Surrogate-model predictions for possibly hypothetical materials.

ML-HSE06 predicts that MgScInS4 (space group P2/c, #13) has a predicted VBM–CBM gap of 2.4 eV.
ML-G0W0 with spin-orbit coupling gives Sr3Ge2O7 (space group Cmc2_1, #36) a predicted VBM–CBM gap of 4.4 eV.